Machine-learning estimates, not calculations

1. film of α-CaF₂(111) on β-BeO₂H₂(001): ML-predicted r2SCAN+rVV10 work of separation 0.38 J/m²
2. Fd-3m PrPt2(100) on Fm-3m LiCl(100): ML-predicted r2SCAN+rVV10 (remark: this method failed a lab check: work of separation) work of separation 0.58 J/m²
3. film of ζ-Fe2N-type W₂C(101) on cubic PrH₂(111): ML-predicted r2SCAN+rVV10 work of separation 2.9 J/m²
4. film of orthorhombic Zn₂SnO₄(010) [spinel (110)] on rhombohedral RbTmS₂(101̄4): ML-predicted r2SCAN+rVV10 work of separation 1.43 J/m²
5. Ir(001) on V2C(110) (ζ-Fe2N structure): ML-predicted r2SCAN+rVV10 (remark: this method has passed no lab check, and failed one on pairs that react) work of separation 5.81 J/m²
6. I4/mmm VNi3(001) on Fd-3m Gd2Ti2O7(110): ML-predicted r2SCAN+rVV10 (remark: this method failed a lab check: work of separation) work of separation 2 J/m²
7. film of fcc Cu(111) on trigonal SrGeTeO₆(0001): ML-predicted r2SCAN+rVV10 (remark: this method failed a lab check: work of separation) work of separation 0.43 J/m²
8. film of cubic LaCd(110) on PbFCl-type LaSF(101): ML-predicted r2SCAN+rVV10 (remark: this method failed a lab check: work of separation) work of separation 1.21 J/m²
9. film of trigonal Se(101̄0) on monoclinic ZrS₃(001): ML-predicted r2SCAN+rVV10 work of separation 0.24 J/m²
10. film of layered perovskite Ca₃Ti₂O₇(100) on cubic Rb₂S(110): ML-predicted r2SCAN+rVV10 work of separation 0.41 J/m²
11. film of hexagonal AuSn(101̄0) on rhombohedral Ni₃Se₂(101̄1): ML-predicted r2SCAN+rVV10 work of separation 1.04 J/m²
12. film of tetragonal Sr₄P₂O(001) on SiO₂(100) (I4̄2d): ML-predicted r2SCAN+rVV10 work of separation 1.98 J/m²
13. film of hexagonal TaB₂(101̄1) on rhombohedral double perovskite Ba₂BiSbO₆(112̄0): ML-predicted r2SCAN+rVV10 (remark: this method failed a lab check: work of separation) work of separation 1.76 J/m²
14. Cu(111) coating on Co2Si-structured Ni₂Si(100): ML-predicted r2SCAN+rVV10 (remark: this method has passed no lab check, and failed one on pairs that react) work of separation 3.12 J/m²
15. P63/m Nb3Te4(10-10) on C2/c LuNbO4(010): ML-predicted r2SCAN+rVV10 (remark: this method failed a lab check: work of separation) work of separation 0.84 J/m²
16. film of trigonal Ag₂F(101̄0) on 3C-Ag(110): ML-predicted r2SCAN+rVV10 work of separation 1.66 J/m²
17. film of L12 ThRh₃(111) on rhombohedral Bi₄Se₃(0001): ML-predicted r2SCAN+rVV10 work of separation 1.97 J/m²
18. film of tetragonal WO₃(001) on cubic CaO(100): ML-predicted r2SCAN+rVV10 work of separation 0.39 J/m²
19. film of orthorhombic ScSi(010) on Mn5Si3-type Ti₅Si₃(0001): ML-predicted r2SCAN+rVV10 work of separation 2.54 J/m²
20. I41/amd TiO2(112) on Pna21 CdP2(110): ML-predicted r2SCAN+rVV10 work of separation 0.45 J/m²
21. film of monoclinic TaSb₂(201̄) on tetragonal Y₂BiO₂(101): ML-predicted r2SCAN+rVV10 work of separation 1.05 J/m²
22. film of C54 RuAl₂(001) on high-temperature BaSiO₃(001): ML-predicted r2SCAN+rVV10 work of separation 0.97 J/m²
23. La(111) coating on anti-rutile-structured Ti₂N(110): ML-predicted r2SCAN+rVV10 (remark: this method has passed no lab check, and failed one on pairs that react) work of separation 2.51 J/m²
24. film of pyrite-type PdAs₂(110) on hexagonal NiAs(101̄1): ML-predicted r2SCAN+rVV10 work of separation 1.84 J/m²